Learned estimates of DFT results for real and hypothetical materials (not simulated directly)

At the ML-DFT-HSE06 level, the (010) surface of Ag3SbSe4 (Pmn21) (from the bulk band edges) shows an E$_{vac}$ − E$_{VBM}$ of 5.81 eV.
According to ML-DFT-r2SCAN, Pd$_{4}$Au$_{3}$Sb (No. 123) has a bulk modulus K of 159 GPa.
At the ML-r²SCAN and HSE06 level, CaZn$_{2}$Cu$_{2}$NiF$_{12}$ (No. 15) shows a total (electronic + ionic) dielectric constant of 7.0.
According to ML-DFT-HSE06, the $\mathrm{C_{Sn}}$ defect in ZnSnAs$_{2}$ (No. 122) (remark: further charges may be stable) has a transition level ε(0/-) measured from the VBM of 0.75 eV.